Estimated by a model fitted to DFT

The Al_Hf-N_i pair in polar orthorhombic HfO2 was studied in ML-predicted HSE06, where its association energy for Al_Hf(-1) + N_i(+3) → Al_Hf–N_i(+2) equals 2.36 eV.